At the ML-r2SCAN+rVV10 level, the 1L-WSi2N4/NbS2 interface shows a W_ad (unrelaxed) of 0.33 J m⁻².
At the ML-r2SCAN+rVV10 level, monolayer Bi2Te3 on CoSi2(111) shows a W_ad (unrelaxed) of 0.63 J m⁻².
According to ML-r2SCAN+rVV10, the 1L-PtTe2/CoSi2(110) interface has a W_ad (unrelaxed) of 1.15 J m⁻².
At the ML-r2SCAN+rVV10 level, the 1L-α-In2Se3 (tetrahedral In down)/W(111) interface shows a W_ad (unrelaxed) of 4.83 J m⁻².